Surrogate-model predictions for known or invented materials (not calculations):

[ML-PBEsol+SOC] LaMg2TiAg2 in P-3m1: electron-phonon resistivity at 300 K = 79 micro-ohm cm
[ML-DFT-r2SCAN] Pd3PtGa4 in R3: electron-phonon resistivity at 300 K = 20.5 micro-ohm cm
[ML-DFT-r2SCAN] ThMgIn2 in P4/mmm: electron-phonon resistivity at 300 K = 13.9 micro-ohm cm
[ML-DFT-PBEsol] Ag3Cu in P4/mmm: electron-phonon resistivity at 300 K = 2.38 micro-ohm cm
[ML-DFT-r2SCAN] Gd3Ru in Pma2: electron-phonon resistivity at 300 K = 133 micro-ohm cm
[ML-DFT-r2SCAN] Sc13As6C4SeS2 in I4/m: electron-phonon resistivity at 300 K = 29.5 micro-ohm cm
[ML-DFT-r2SCAN] Sr3Tl5 in Cmcm: electron-phonon resistivity at 300 K = 61 micro-ohm cm
[ML-DFT-r2SCAN] Li2ThPt2 in R-3m: electron-phonon resistivity at 300 K = 19.9 micro-ohm cm